Estimates from a network trained on simulations for materials that may not exist (not simulated directly).

We ran ML-r²SCAN with hybrid band edges on amorphous Ge0.9Ga0.1O1.95 on InP (remark: a learned potential made the glass; this method failed a lab check) and found that its electron barrier from InP into Ge<sub>0.9</sub>Ga<sub>0.1</sub>O<sub>1.95</sub> is 1.43 eV. When a Ta<sub>2</sub>C/AlP(110) stack is calculated with ML-r²SCAN, the areal energy density of the interface is 1.30 J m⁻². We ran ML-HSE on MnZrS<sub>4</sub> (P2/m) and found that its ε<sub>inf</sub> is 10.7. When monolayer ZrNCl on Ti(11-20) is calculated with ML-r²SCAN+rVV10, the work per unit area to rigidly separate the interface is 1.60 J m⁻². We ran ML-r²SCAN on Th5Zn2In4 (Pbam) and found that its estimated energy gap is 0.00 eV. We ran ML-HSE on SrCdScF<sub>7</sub> (Cmcm) and found that its estimated energy gap is 7.35 eV. We ran an ML model of a learned potential on non-crystalline GaSiSe (atomic ratio Ga:Si:Se = 33:17:50) and found that its ρ<sub>mass</sub> is 4.18 g/cm^3. We ran ML-r²SCAN+rVV10 on KCdSb (P-6m2) and found that its bulk modulus K is 26.3 GPa. When non-crystalline Si–Y–O–N (22.4 at.% Si, 16.3 at.% Y, 45.4 at.% O and 15.9 at.% N) is calculated with ML-r²SCAN (remark: a learned potential made the glass), the estimated E<sub>g</sub> (with band tails) is 3.67 eV. We ran ML-r²SCAN with HSE06 band edges on La vacancy in AgLa4F13 (I-4) (in the growth that favours it most) (remark: further charges may be stable) and found that its midgap formation energy is -1.15 eV. When diffusion of interstitial nitrogen in Hf<sub>4</sub>Ti<sub>8</sub>In<sub>3</sub>N<sub>9</sub> (P6<sub>3</sub>/mmc) (path: the easiest) is calculated with ML-r²SCAN on a learned potential's paths, the migration barrier E<sub>m</sub> is 1.66 eV. We ran ML-r²SCAN on ZnKB3H12 (#187) and found that its shear modulus μ is 5.0 GPa.